Learned estimates of DFT results for possibly hypothetical materials (not first-principles results).

With ML-HSE06, we obtain for Li_Hg in trigonal HgSe [P3₂21] (remark: further charges may be stable) a transition level above valence band (0/-1) of 0.23 eV.
Calculations on C_As in monoclinic AlAs₃O₉ [Cc] with ML-r²SCAN with HSE06 band edges (remark: further charges may be stable) yield a transition level above valence band (0/-1) of 1.95 eV.
With ML-r²SCAN+rVV10 with HSE06 band edges, we obtain for Fe_Zn in hexagonal ZnTe [P6₃mc] (remark: further charges may be stable) a transition level above valence band (0/-1) of 1.62 eV.
With ML-HSE06, we obtain for B_Si in cubic BiSi [P2₁3] (remark: further charges may be stable) a transition level above valence band (0/-1) of 0.08 eV.
With ML-r²SCAN with HSE06 band edges, we obtain for Oᵢ in rhombohedral Ca₃(AsO₄)₂ [R3̄m] (remark: further charges may be stable) a transition level above valence band (0/-1) of 3.05 eV.
With ML-HSE06, we obtain for C_N in orthorhombic InGe₃N₅ [Pca2₁] (remark: further charges may be stable) a transition level above valence band (0/-1) of 1.29 eV.
With ML-r²SCAN+rVV10 with HSE06 band edges, we obtain for Rb_Ba in orthorhombic BaAl₂O₄ [Cccm] (remark: further charges may be stable) a transition level above valence band (0/-1) of 1.44 eV.
Calculations on S vacancy in Sr4Te2SeS [P2/m] with ML-DD-RSH-CAM (remark: further charges may be stable) yield a transition level above valence band (0/-1) of 3.16 eV.
Calculations on Hᵢ in rhombohedral LaMg₃Bi₃ [R3̄] with ML-r²SCAN+rVV10 with HSE06 band edges (remark: further charges may be stable) yield a transition level above valence band (0/-1) of 0.18 eV.
With ML-HSE06, we obtain for Cu on As's site in GaKAs [R-3m] (remark: further charges may be stable) a transition level above valence band (0/-1) of 0.18 eV.
Calculations on V_S in monoclinic C₁₄H₁₂O₁₀Pb₂S₂ [P2₁/c] with ML-HSE06 (remark: further charges may be stable) yield a transition level above valence band (0/-1) of 2.56 eV.
Calculations on S_As in rhombohedral B₆As [R3̄m] with ML-r²SCAN with HSE06 band edges (remark: further charges may be stable) yield a transition level above valence band (0/-1) of 3.08 eV.
Calculations on Pd_Ga in hexagonal GaN [P6₃mc] with ML-PBE0 (remark: further charges may be stable) yield a transition level above valence band (0/-1) of 1.92 eV.
With ML-r²SCAN with HSE06 band edges, we obtain for Si_P in cubic PtP₂ [Pa3̄] (remark: further charges may be stable) a transition level above valence band (0/-1) of 0.00 eV.
With ML-r²SCAN with HSE06 band edges, we obtain for Al_Ti in rhombohedral ZnTiO₃ [R3c] (remark: further charges may be stable) a transition level above valence band (0/-1) of 0.71 eV.
With ML-HSE06, we obtain for C_O in orthorhombic CdZn₄O₅ [Cmc2₁] (remark: further charges may be stable) a transition level above valence band (0/-1) of 1.96 eV.